Estimates for ideal, clean interfaces

Compound  Functional  Remark  Work of separation [J/m²]
Pb2ZrTiO6(110) [perovskite (100)] deposited on IrP3(100)  ML-estimated r2SCAN+rVV10  -  0.94
Ni3N(0001) deposited on Ta5B6(010)  ML-estimated r2SCAN+rVV10  -  6.25
Ba3Nb2O8(0001) deposited on InN(10-10)  ML-estimated r2SCAN+rVV10  -  0.89
Sr3GeO(010) deposited on BeS(100)  ML-estimated r2SCAN+rVV10  -  2.31
Fm-3m InTe(111) on Pm-3m ScPt3(110)  ML-estimated r2SCAN+rVV10  -  2.66
Y3Ge4(001) deposited on Pb(111)  ML-estimated r2SCAN+rVV10  -  1.22
MgPd(100) deposited on hexagonal La(0001)  ML-estimated r2SCAN+rVV10  -  3.14
Ta3Al2C(110) deposited on YZn(110)  ML-estimated r2SCAN+rVV10  -  3.34
P63/mmc CrSb(10-10) on Ia-3 Pr2O3(110)  ML-estimated r2SCAN+rVV10  this method failed a lab check: work of separation  1.2
Pd7Se4(100) deposited on TiGa3(112)  ML-estimated r2SCAN+rVV10  -  2.64
Cr3Si(110) deposited on TaMoN(001)  ML-estimated r2SCAN+rVV10  -  3.28
fcc Co(110) deposited on PtAs2(110)  ML-estimated r2SCAN+rVV10  this method failed a lab check: work of separation  2.89
V3Sb(111) deposited on Ag(100)  ML-estimated r2SCAN+rVV10  -  2.38
β-W(110) deposited on MgCu2(100)  ML-estimated r2SCAN+rVV10  -  3.82
Pt(111) deposited on RbSmO2(0001)  ML-estimated r2SCAN+rVV10  this method failed a lab check: work of separation  0.71
FeCo(110) deposited on LiCoO2(0001)  ML-estimated r2SCAN+rVV10  this method failed a lab check: work of separation  0.96
Im-3m Nb(110) on P63/mmc CuScO2(10-10)  ML-estimated r2SCAN+rVV10  this method failed a lab check: work of separation  2.42
Fm-3m Ni(110) on P6222 NbGe2(0001)  ML-estimated r2SCAN+rVV10  -  4.21
Ta2Te3(20-1) deposited on TaN(10-11) [P-62m]  ML-estimated r2SCAN+rVV10  -  0.85
TbMg(100) deposited on Ir3Si(001)  ML-estimated r2SCAN+rVV10  -  4.73
NbSe3(001) deposited on Co2FeAl(111)  ML-estimated r2SCAN+rVV10  -  2.34
Al(111) coating on WSi2(101) (molybdenum disilicide type)  ML-estimated r2SCAN+rVV10  this method has passed no lab check, and failed one on pairs that react  2.45
NaYS2(10-14) deposited on orthorhombic SrZrO3(101)  ML-estimated r2SCAN+rVV10  -  1.71
Pt(111) coating on Al-ended AlB2(0001) (aluminium diboride type)  ML-estimated r2SCAN+rVV10  this method has passed no lab check, and failed one on pairs that react  4.84
Pnma PdGe(011) on Pnma TaVO5(100)  ML-estimated r2SCAN+rVV10  this method failed a lab check: work of separation  0.58
Cs2SnCl6(111) deposited on PbSe(111)  ML-estimated r2SCAN+rVV10  -  0.2
Zr(0001) coating on MoN(0001) (δ-MoN type)  ML-estimated r2SCAN+rVV10  this method has passed no lab check, and failed one on pairs that react  5.24
CrO2(110) deposited on IrAs3(110)  ML-estimated r2SCAN+rVV10  this method failed a lab check: work of separation  1.5
YCo5(10-10) deposited on BaZnOS(011)  ML-estimated r2SCAN+rVV10  this method failed a lab check: work of separation  1.62
Nb3Sn(111) deposited on NbTe2(20-1)  ML-estimated r2SCAN+rVV10  -  2.1
NiAs(10-11) deposited on TiSi2(001) [Cmcm]  ML-estimated r2SCAN+rVV10  -  2.75
P-3m1 AgScSe2(0001) on R-3m Sr2NBr(0001)  ML-estimated r2SCAN+rVV10  -  0.46